Machine-learning estimates, not calculations

formula; space group; case; functional; result
monoclinic zirconia; -; complex of Ca at the Zr position and Ba at the Zr position; ML-estimated HSE; binding energy (positive if they attract) (Ba_Zr(0) + Ca_Zr(-2) → Ba_Zr–Ca_Zr(-2)) 0.92 eV
beta-gallium oxide; C2/m, monoclinic; complex of Ni at the Ga position and Fe at the Ga position; ML-predicted HSE; binding energy (positive if they attract) (Fermi level at mid-gap) 0 eV
monoclinic ordered Hf0.5Zr0.5O2; Pc, monoclinic; complex of Ge at the Zr position and Be at the Zr position, alloy with ordered site occupancy; ML-estimated HSE; binding energy (positive if they attract) (between neutral defects) 0.82 eV
zincite (zinc oxide); -; complex of C at the Zn position and Ag at the Zn position; estimated HSE; binding energy (positive if they attract) (Fermi level at the valence band's top) 0.53 eV
bixbyite indium oxide; -; complex of Cd at the In position and Ca at the In position; ML-predicted HSE; binding energy (positive if they attract) (between neutral defects) 0.8 eV
baddeleyite-type hafnium oxide; -; complex of interstitial Be and a vacant Hf site; ML-estimated HSE; binding energy (positive if they attract) (v_Hf(-2) + Be_i(+2) → v_Hf–Be_i(0)) 3.52 eV
α-alumina; -; complex of interstitial C and Zr at the Al position; ML-HSE; binding energy (positive if they attract) (Fermi level at the conduction band's bottom) 1.39 eV
hexagonal boron nitride; -; complex of Zr at the B position and C at the B position; ML-HSE; binding energy (positive if they attract) (C_B(+1) + Zr_B(+1) → C_B–Zr_B(+2)) -0.36 eV
wurtzite gallium nitride; -; complex of interstitial Mn and interstitial H; surrogate HSE; binding energy (positive if they attract) (between neutral defects) 1.34 eV
diamond-cubic germanium; Fd-3m, cubic; complex of interstitial Li and interstitial Li; ML-HSE; binding energy (positive if they attract) (Li_i(+1) + Li_i(+1) → Li_i–Li_i(+2)) -0.24 eV
zinc-blende gallium arsenide; -; complex of In at the Ga position and Al at the Ga position; estimated HSE; binding energy (positive if they attract) (between neutral defects) -0.01 eV
4H-SiC; P63mc; S on C's site next to Sn on Si's site; ML-predicted HSE; binding energy (positive if they attract) (S_C(+1) + Sn_Si(0) → S_C–Sn_Si(+1)) -0.05 eV
diamond cubic silicon; -; complex of Zn on a lattice site and Sb on a lattice site; surrogate HSE; binding energy (positive if they attract) (Sb_Si(+1) + Zn_Si(-1) → Sb_Si–Zn_Si(0)) 0.87 eV
2H-aluminum nitride; -; complex of Zr at the Al position and O at the N position; ML-predicted HSE; binding energy (positive if they attract) (between neutral defects) 1.43 eV
zinc-blende indium phosphide; F-43m, cubic; complex of Hf at the In position and F at the P position; ML-estimated HSE; binding energy (positive if they attract) (F_P(0) + Hf_In(+1) → F_P–Hf_In(+1)) 0.51 eV
cubic gallium antimonide; -; complex of Ta at the Ga position and a Ga-on-Sb antisite; surrogate HSE; binding energy (positive if they attract) (between neutral defects) 0.47 eV
tetragonal strontium titanate; I4/mcm, tetragonal; complex of interstitial vanadium and Cl at the O position; estimated HSE; binding energy (positive if they attract) (Cl_O(+1) + vanadium_i(+3) → Cl_O–vanadium_i(+4)) -0.14 eV
rutile germanium dioxide; -; complex of Se at the O position and Sc at the Ge position; ML-HSE; binding energy (positive if they attract) (Sc_Ge(-1) + Se_O(+1) → Sc_Ge–Se_O(0)) 0.68 eV
monoclinic InGaZnO4 (IGZO); P2/m, monoclinic; complex of Y at the In position and Sn at the Ga position, alloy with ordered site occupancy; ML-predicted HSE; binding energy (positive if they attract) (Sn_Ga(+1) + Y_In(0) → Sn_Ga–Y_In(+1)) 0.03 eV
alpha-quartz silica; -; complex of interstitial N and Mg at the Si position; ML-predicted HSE; binding energy (positive if they attract) (Mg_Si(-2) + N_i(-1) → Mg_Si–N_i(-3)) -1.48 eV
hafnon (hafnium silicate); -; complex of Sc at the Hf position and Fe at the Si position; ML-HSE; binding energy (positive if they attract) (between neutral defects) 1.28 eV
anatase titanium dioxide; -; complex of Zn at the Ti position and Si at the Ti position; ML-HSE; binding energy (positive if they attract) (Si_Ti(0) + Zn_Ti(-2) → Si_Ti–Zn_Ti(-2)) 0.25 eV
C; Fd-3m; Al on C's site next to Cd on C's site; ML-HSE; binding energy (positive if they attract) (Fermi level at the valence band's top) 4.75 eV